Machine-learning estimates, not calculations

| Compound | Symmetry | Case | Functional | Remark | Result |
|---|---|---|---|---|---|
| HfZrO4 | Pc | nearest-neighbour pair of Ta on the Zr sublattice and the B_Hf substitutional defect, an ordered alloy | surrogate HSE06 | shallow levels aren't counted | position of the -2/-3 level above the VBM 5.29 eV |
| alpha-Al2O3 | R-3c | one O atom in an interstitial position in the first coordination shell of the Cr_i defect | ML-predicted HSE06 | - | energy gain upon Cr_i(+1) + O_i(-1) → Cr_i–O_i(0) 2.49 eV |